At the ML-r2SCAN+U level, Fe3CSO10 (space group Cm) shows a bulk modulus of 88 GPa. At the ML-r2SCAN meta-GGA level, LiCd2AlS4 (space group I-4) shows a bulk modulus of 54 GPa.